ML-GW (G₀W₀@HSE06) predicts that zinc cyanamide (ZnCN2) (I-4m2) has an estimated energy gap of 5.54 eV.